Al (111) contact to monolayer α-In₂Se₃ (tetrahedral In down)
functional: ML-r2SCAN+rVV10
unrelaxed work of separation: 0.32 J/m²

monolayer ZrS3 on Cu3Au(111)
functional: ML-r2SCAN+rVV10
unrelaxed work of separation: 1.08 J/m²

monolayer WSi2N4 on Sn(100)
functional: ML-r2SCAN+rVV10
unrelaxed work of separation: 0.33 J/m²

Pd (111) contact to monolayer MoTe₂
functional: ML-r2SCAN+rVV10
unrelaxed work of separation: 1.59 J/m²

AuAl₂ (111) contact to monolayer SnSe₂
functional: ML-r2SCAN+rVV10
unrelaxed work of separation: 2.40 J/m²

monolayer SnS2 on Al(100)
functional: ML-r2SCAN+rVV10
unrelaxed work of separation: 7.55 J/m²

MoSi₂ (110) contact to monolayer MoSSe (S side down)
functional: ML-r2SCAN+rVV10
unrelaxed work of separation: 1.01 J/m²

PdBi₂ contact to monolayer arsenene
functional: ML-r2SCAN+rVV10
unrelaxed work of separation: 0.32 J/m²

monolayer PtSe2 on Os(10-10)
functional: ML-r2SCAN+rVV10
unrelaxed work of separation: 2.44 J/m²

Ag (111) contact to monolayer h-BN
functional: ML-r2SCAN+rVV10
unrelaxed work of separation: 0.41 J/m²

Re (0001) contact to monolayer antimonene
functional: ML-r2SCAN+rVV10
unrelaxed work of separation: 1.57 J/m²

monolayer PbI2 on TaN(110)
functional: ML-r2SCAN+rVV10
unrelaxed work of separation: 2.37 J/m²

Ta₂Se contact to monolayer GaSe
functional: ML-r2SCAN+rVV10
unrelaxed work of separation: 0.28 J/m²

PtTe contact to monolayer BiOBr
functional: ML-r2SCAN+rVV10
unrelaxed work of separation: 0.24 J/m²

CoSi₂ (110) contact to monolayer SnO
functional: ML-r2SCAN+rVV10
unrelaxed work of separation: 1.43 J/m²

monolayer h-BN on Nb(110)
functional: ML-r2SCAN+rVV10
unrelaxed work of separation: 1.01 J/m²